Machine-learning estimates, not calculations

Crystal & Space group & Case & Theory & Binding energy Eb (positive if bound) for Nb_{Hf}′′ + O_{i}′′ ⇌ (Nb_{Hf}-O_{i})′′′′ [eV] \\
\hline
hafnium oxide (HfO2) & No. 29 & complex of a substitutional Nb impurity at the Hf site and interstitial O (Nb_{Hf}–O_{i}) & ML-hybrid DFT (HSE06) & 0.01 \\